# Values estimated by a neural network for possibly hypothetical materials

film of HfNi₂Si₂ on N-terminated diamond(001) by ML-DFT-r2SCAN -> interface energy 2.48 J/m²
Al₄GaTi₇ (P2₁/c) by ML-DFT-r2SCAN -> shear modulus 69 GPa
BaLaCuS₃ (Cmcm), P incorporated on the S sublattice (P_{S}) by ML-DFT-HSE06 (remark: further charges may be stable) -> transition level above valence band (0/-1) 0.83 eV
film of Pd₂As on 6H-SiC(0001) by ML-r2SCAN with HSE06 band edges (remark: this method failed a lab check) -> electron barrier 1.23 eV
RbZn₄AsP₂ (P4/mmm), (001) facet, from the bulk band edges by ML-r2SCAN+rVV10 -> ionization energy 1.72 eV
delafossite CuCrO₂(1-102)/tetragonal BaHfN₂(001) interface by ML-r2SCAN+rVV10 with HSE06 band edges -> valence offset (film less substrate) -0.82 eV
CaLi₃P (Aea2) by ML-DFT-r2SCAN -> plasma frequency 1.97 eV
AsSF (P2₁/m), P incorporated on the S sublattice (P_{S}) by ML-r2SCAN+rVV10 with HSE06 band edges (remark: further charges may be stable) -> transition level above valence band (0/-1) 1.95 eV
Ga₈SbAs₃O₆ (P3) by ML-r2SCAN+rVV10 -> predicted band gap 0.71 eV
SiSeO₄ (Pna2₁) by ML-HSE06, on the structure from r2SCAN+rVV10 -> electronic permittivity in HSE06 2.75
Na₂KSc₃F₁₂ (R-3m) by ML-DFT-r2SCAN -> formation energy -3.80 eV per atom
β-In0.25Ga1.75O3/β-Al1.5Ga0.5O3 on β-AlGaO3(−201) by an ML model of a dielectric-dependent hybrid + spin-orbit coupling (remark: this method failed a lab check) -> hole barrier from the first layer into the second 0.61 eV
MnIn₆Ge₂Bi₃Se₁₈ (P2₁) by ML-DFT-r2SCAN -> formation energy -0.54 eV per atom
Zn(0001)/GaN(10−10) stack by ML-r2SCAN+rVV10 with HSE06 band edges -> electron barrier 1.17 eV
amorphous Mg₃₁.₅Al₁₀.₄Ta₃.₂O₅₅ by an ML model of a learned potential -> density 3.59 g/cm³
Ba2HfSi3Se10 (C2) by ML-DFT-HSE06 (remark: without LO-TO splitting) -> highest zone-center phonon 500 cm⁻¹
C₁₀H₁₀CsO₈S₂ (P-1) by ML-DFT-HSE06 -> predicted band gap 4.03 eV
Zn₀.₅₆₂₅Cd₀.₂₅Mg₀.₁₈₇₅Te/Al₀.₉₃₇₅In₀.₀₆₂₅As heterostructure, (110) orientation, at the in-plane lattice constant of ZnTe by ML-HSE06 + spin-orbit coupling (remark: this method failed a lab check) -> hole barrier from the first layer into the second 0.09 eV
cubic SrS(100)/cubic AlP(100) interface by ML-r2SCAN+rVV10 with HSE06 band edges -> valence offset (film less substrate) -1.22 eV
BaTi4Sn3O15 (Cmmm) by ML-r2SCAN, quasi-harmonic to first order -> mean linear thermal expansion at 300 K by r2SCAN 6.6 10⁻⁶/K
K₂TlInF₆ (Fm-3m) by ML-DFT-HSE06 -> predicted band gap 5.25 eV
GdPtGe (Pnma), (101) facet by ML-RPBE -> adsorption energy of H by RPBE -0.34 eV
KBa7Ni9Ru3Zn4GeAs15 (Pmm2), (001) surface by ML-DFT-r2SCAN -> adsorption energy of CO by r2SCAN -0.52 eV
AcMoO4F (C2/m) by ML-DFT-r2SCAN -> static dielectric constant 7.6